Surrogate-model predictions

According to estimated HSE06, a nearest-neighbor pair of a Zr atom occupying an Al site and Sb in place of one Al atom in alpha-Al2O3 (space group R-3c) has a binding energy (positive if they attract) (Fermi level at the conduction band's bottom) of 1.23 eV.
At the surrogate HSE06 level, a complex of Al in place of one Ga atom and Si replacing a N atom in α-GaN shows a binding energy of the complex formed via Al_Ga(0) + Si_N(+3) → Al_Ga–Si_N(+3) of 0.29 eV.
According to estimated HSE06, a complex of K substituting for C and a vacant Si site in 4H-SiC has a binding energy (positive if they attract) (K_C(0) + v_Si(-1) → K_C–v_Si(-1)) of 5.69 eV.
According to ML-estimated HSE06, a complex of a single Na atom replacing Hf and one Mn atom in an interstitial position at nearest-neighbour separation in baddeleyite-type HfO2 has a fixed-charge binding energy (q = +1) of 3.91 eV.